- InPPt$_{5}$ [P4/mmm, No. 123], neutral In vacancy defect, In-rich: ML-r²SCAN formation enthalpy 2.6 eV
- O$_{6}$ReU [P2$_{1}$/m, No. 11], Re vacancy hopping, ion charge: 2, path: the easiest: ML-r²SCAN on a learned potential's paths migration barrier 2.8 eV
- glassy Ga–Ge–As–Se (25 at.% Ga, 18 at.% Ge, 8 at.% As and 49 at.% Se): ML-r²SCAN (remark: a learned potential made the glass) total dielectric constant (electronic + ionic) 15
- film of RuAl(110) on SiC(11$\bar{2}$0) (4H type): ML-r²SCAN+rVV10 (remark: this method failed a lab check) work of separation 3.3 J/m2
- AgLaTe2 [Fd-3m], neutral Te vacancy, Te-rich: ML-r²SCAN+rVV10 formation enthalpy 2.9 eV
- Ni$_{4}$Zr$_{3}$ [R$\bar{3}$, No. 148], nickel–zirconium anti-site defect pair, charge: 0: ML-r²SCAN swap energy ΔE$_{swap}$ for two nearby atoms 2.0 eV
- BaCl$_{2}$O$_{3}$TeZn [Pnma, No. 62]: ML-r²SCAN electron band mass 3 mₑ
- BC$_{4}$LiO$_{8}$ [Pnma, No. 62]: ML-HSEsol ΔE$_{f}$ -1.5 eV atom⁻¹
- ScSbO4 [P2/c]: ML-evGW0 estimated band gap 5.7 eV
- stack with a mixed oxide of niobium (50%) and tantalum (50%) between amorphous SiO$_{2}$ and amorphous HfO$_{2}$: ML-r²SCAN (remark: a learned potential made the glass; this method failed a lab check; the HfO2 is largely crystalline) ΔVt -0.22 V
- Cd$_{2}$S$_{4}$Si$_{3}$ [R$\bar{3}$m, No. 166]: ML-r²SCAN ΔE$_{f}$ -0.5 eV atom⁻¹
- Ti2Pd on Ga2AsP(110): ML-r²SCAN interfacial energy 0.1 J/m2
- amorphous Ge19Si5Te30Se46: ML-r²SCAN+rVV10 (remark: a learned potential made the glass) ΔE$_{f}$ -0.1 eV atom⁻¹
- Al$_{2}$O$_{5}$Si [Pnma, No. 62], F substituting for O: ML-r²SCAN with HSE06 band edges (remark: further charges may be stable) (0/1−) thermodynamic transition level above the valence band edge 5.6 eV
- PdPtTa [Pnma, No. 62]: ML-r²SCAN, from the Fermi surface mean free-carrier plasma frequency ω$_{pl}$ 4.0 eV
- Ru with P in solid solution (850 K): ML-r²SCAN ΔG$_{seg}$ (bulk → GB) -1.4 eV